These calculated values have been blurred a little, so none is exact

compound; space group; system; theory; remark; result
α-Al2O3; R-3c; single La atom replacing Al directly beside the Zn_Al substitutional defect; approximate HSE06; "La_Al–Zn_Al(+3) may not be converged; the host may rearrange around La_Al–Zn_Al(+3)"; reaction energy gain for La_Al(+2) + Zn_Al(+1) → La_Al–Zn_Al(+3) 0.05 eV
wurtzite GaN; -; nearest-neighbour configuration of the Mg_Ga substitutional defect and S occupying one N site; approximate HSE06; -; binding energy (positive if they attract) (Mg_Ga(-1) + S_N(+1) → Mg_Ga–S_N(0)) 0.68 eV
monoclinic HfO2; P21/c; substitutional strontium on the hafnium sublattice beside silicon on the hafnium site; approximate HSE06; "the host may rearrange around Si_Hf–Sr_Hf(0); the host may rearrange around Sr_Hf(0)"; charge-neutral pair binding energy 1.73 eV
zinc-blende SiC; -; B atom occupying a C site paired with B at a C site; approximate HSE06; -; binding energy (positive if they attract) (Fermi level at mid-gap) -0.06 eV